Estimated by a model fitted to DFT

| Crystal | Method | Remark | Work per unit area to separate the interface into two free surfaces [J/m2] |
|---|---|---|---|
| Fm-3m Pt(110) on P63/mmc NiSb(10-11) | estimated r2SCAN+rVV10 | - | 3.5 |
| tetragonal ZnF₂ (100)/orthorhombic PbBr₂ (100) junction | estimated r2SCAN+rVV10 | - | 0.4 |
| I4/mcm Ta2Ni(110) on Fm-3m InTe(111) | estimated r2SCAN+rVV10 | - | 2.8 |
| orthorhombic Pd₃B (001)/cubic BN (110) junction | estimated r2SCAN+rVV10 | this method failed a lab check: work of separation | 1.3 |